Machine-learning estimates, not calculations

{"compound": "hexagonal La (0001) grown on perovskite CaSnO3 (001)", "method": "ML-estimated r²SCAN+rVV10", "remark": "this method failed a lab check: work of separation", "W_sep [J/m²]": 3.63}
{"compound": "cubic TiN (100) grown on C15 MgCu2 (111)", "method": "ML-estimated r²SCAN+rVV10", "W_sep [J/m²]": 1.8}
{"compound": "hexagonal YCu5 (10-10) grown on cubic V3Sn (100)", "method": "ML-estimated r²SCAN+rVV10", "W_sep [J/m²]": 3.09}
{"compound": "TaN (10-10) (P-6m2) grown on hexagonal LiPd (0001)", "method": "ML-estimated r²SCAN+rVV10", "W_sep [J/m²]": 2.71}
{"compound": "Imm2 Cu2GeTe3(101) on Cmcm FeAl6(001)", "method": "ML-estimated r²SCAN+rVV10", "W_sep [J/m²]": 1.71}
{"compound": "cubic TmAu (110) grown on orthorhombic FeAl6 (111)", "method": "ML-estimated r²SCAN+rVV10", "W_sep [J/m²]": 2.39}
{"compound": "monoclinic NbAs2 (10-1) grown on cubic CoSi (100)", "method": "ML-estimated r²SCAN+rVV10", "W_sep [J/m²]": 1.79}
{"compound": "tetragonal V3B2 (100) grown on δ-Ni2Si (001)", "method": "ML-estimated r²SCAN+rVV10", "W_sep [J/m²]": 5.1}
{"compound": "orthorhombic Cu3Sn (100) grown on cubic MgAu (100)", "method": "ML-estimated r²SCAN+rVV10", "W_sep [J/m²]": 2.05}
{"compound": "Fm-3m Co2FeAl(110) on I4/mmm Bi2O2Se(103)", "method": "ML-estimated r²SCAN+rVV10", "remark": "this method failed a lab check: work of separation", "W_sep [J/m²]": 1.62}
{"compound": "cubic ZnSe2 (100) grown on tetragonal LaOBr (001)", "method": "ML-estimated r²SCAN+rVV10", "W_sep [J/m²]": 0.25}